Machine-learning estimates, not calculations

Compound; Space group; System; Theory; Result
aluminium nitride; -; pair made of a Na dopant on an Al site and H in an interstitial position; ML-predicted HSE06; Eb (positive means attraction) for (Na_Al–H_i)^{•} formed from Na_Al^{×} + H_i^{•} 1.41 eV
4H-carborundum; P6_3mc; pair made of a Pt dopant on a Si site and a vanadium dopant on a Si site; estimated HSE06; Eb (positive means attraction) for Fermi energy at the conduction band edge -0.45 eV
ordered Hf0.5Zr0.5O2; Pc; pair made of a Fe dopant on a Hf site and a Fe dopant on a Hf site, an ordered alloy; estimated HSE06; Eb (positive means attraction) for (Fe_Hf–Fe_Hf)′ formed from Fe_Hf′ + Fe_Hf^{×} 0.15 eV
monoclinic zirconium oxide; P2_1/c; pair made of a S dopant on an O site and Cl in an interstitial position; ML-HSE06; Eb (positive means attraction) for neutral pair from neutral constituents 0.47 eV
β-trisilicon tetranitride; -; pair made of a Si antisite on the N site and Li in an interstitial position; ML-HSE06; Eb (positive means attraction) for (Si_N–Li_i)′′ formed from Si_N′ + Li_i′ 0.56 eV
indium monophosphide; -; pair made of an Al dopant on an In site and a Mn dopant on an In site; surrogate HSE06; Eb (positive means attraction) for Fermi energy at the valence band edge 0.02 eV
germanium; -; pair made of a substitutional Zn dopant and a substitutional Zn dopant; ML-predicted HSE06; Eb (positive means attraction) for (Zn_Ge–Zn_Ge)′ formed from Zn_Ge′′ + Zn_Ge′′ + 3 h⁺ -0.11 eV
gallium mononitride; -; pair made of a S dopant on a N site and Ni in an interstitial position; ML-HSE06; Eb (positive means attraction) for Fermi energy at the conduction band edge 0.05 eV
α-quartz silicon(IV) oxide; -; pair made of a Sc dopant on a Si site and the O vacancy; surrogate HSE06; Eb (positive means attraction) for Fermi energy at mid-gap 1.01 eV
2H-MoS2; P63/mmc; Ba on Mo's site next to Ga on Mo's site; surrogate HSE06; Eb (positive means attraction) for (Ba_Mo–Ga_Mo)^{×} formed from Ba_Mo^{×} + Ga_Mo^{×} 1.47 eV
alpha-quartz germanium oxide; -; pair made of a W dopant on a Ge site and a W dopant on a Ge site; surrogate HSE06; Eb (positive means attraction) for (W_Ge–W_Ge)^{•} formed from W_Ge^{×} + W_Ge^{•} 0.7 eV
HfO2; Pca21; Na on Hf's site next to W on Hf's site; surrogate HSE06; Eb (positive means attraction) for neutral pair from neutral constituents 4.83 eV
zinc-blende boron monoarsenide; -; pair made of a Be dopant on a B site and K in an interstitial position; ML-HSE06; Eb (positive means attraction) for neutral pair from neutral constituents 2.55 eV
alpha-Al2O3; R-3c; Li on Al's site next to Li on Al's site; ML-HSE06; Eb (positive means attraction) for (Li_Al–Li_Al)′′′′ formed from Li_Al′′ + Li_Al′′ -1.89 eV
rutile titanium(IV) oxide; -; pair made of a Se dopant on an O site and Be in an interstitial position; ML-predicted HSE06; Eb (positive means attraction) for (Se_O–Be_i)^{•} formed from Se_O^{×} + Be_i^{•} 0.02 eV
zircon-type hafnium(IV) silicate; -; pair made of an Al dopant on a Si site and a Zn dopant on a Si site; ML-estimated HSE06; Eb (positive means attraction) for (Al_Si–Zn_Si)′′ formed from Al_Si′ + Zn_Si′ -0.1 eV
beta-Ga2O3; C2/m; F on O's site next to interstitial F; ML-predicted HSE06; Eb (positive means attraction) for (F_O–F_i)^{×} formed from F_O^{•} + F_i′ 1.17 eV
indium gallium zinc oxide; P2/m; pair made of Li in an interstitial position and Na in an interstitial position, an ordered alloy; ML-estimated HSE06; Eb (positive means attraction) for (Li_i–Na_i)^{••} formed from Li_i^{•} + Na_i^{•} -0.2 eV
sinoite (disilicon dinitride oxide); -; pair made of a P dopant on a Si site and C in an interstitial position; ML-estimated HSE06; Eb (positive means attraction) for (P_Si–C_i)^{×} formed from P_Si^{•} + C_i′ 1.86 eV
CaF2; Fm-3m; Sr on Ca's site next to interstitial Ni; ML-HSE06; Eb (positive means attraction) for (Sr_Ca–Ni_i)^{•••} formed from Sr_Ca^{×} + Ni_i^{•••} 0.14 eV
gallium(III) antimonide; -; pair made of a Ga antisite on the Sb site and an O dopant on a Sb site; estimated HSE06; Eb (positive means attraction) for neutral pair from neutral constituents 0.77 eV
wurtzite beryllium monoxide; -; pair made of a Li dopant on a Be site and the O vacancy; ML-estimated HSE06; Eb (positive means attraction) for (Li_Be–V_O)^{•} formed from Li_Be′ + V_O^{••} 2.39 eV
C-type yttrium(III) oxide; -; pair made of an Al dopant on an Y site and a Sb dopant on an Y site; surrogate HSE06; Eb (positive means attraction) for neutral pair from neutral constituents 0.41 eV
elemental silicon; -; pair made of Cu in an interstitial position and O in an interstitial position; estimated HSE06; Eb (positive means attraction) for neutral pair from neutral constituents 0.24 eV